# Estimates from a network trained on simulations

ScB2(10-11) (P6/mmm)/As2Se3(010) (P2_1/c), fit 2 / ML-r2SCAN+rVV10 with HSE06 band edges (remark: this method failed a lab check) / Φ_Bn: 1.1 eV
BaGd2Sc2O7 (P4_2/mnm, No. 136) / ML-r²SCAN / valence-band hole effective mass: 4 m_e
Al2MgSnO6 (R3) / ML-r2SCANh / ε(0): 10
amorphous As60Sc21Al19 oxide / an ML model of a learned potential / density: 3.5 g/cm3